crystal; symmetry; functional; elastic stiffness C44 [GPa]
Al2 Au1 Ba1 Ge1; I4mm, No. 107; ML-r2SCAN meta-GGA; 50
Ge1 In2 Sc6; P4_2/mmc, No. 131; ML-r2SCAN meta-GGA; 54
MgAl3Fe8B4; P6422; ML-r2SCAN meta-GGA; 103
Ag6 Al4 Ca1; P-6m2, No. 187; ML-r2SCAN meta-GGA; 27
antiperovskite Sc3SnC; -; ML-r2SCAN meta-GGA; 83
Ag1 Te6 Ti3; P-3m1, No. 164; ML-r2SCAN+rVV10; 17
Hg6Ni2Sn; Immm; ML-r2SCAN meta-GGA; 13
Ti4Zr3Co2; P2/m; ML-r2SCAN meta-GGA; 39
Mn4 Nb1 V5; P4/mmm, No. 123; ML-r2SCAN meta-GGA; 71
Ga3 Ir4 Mg1 Sr2; P-4m2, No. 115; ML-r2SCAN meta-GGA; 42
Ag2Co2Bi; C2/c; ML-r2SCAN meta-GGA; 26
F2 O6 P2 Sn1; P-3, No. 147; ML-r2SCAN+rVV10; 20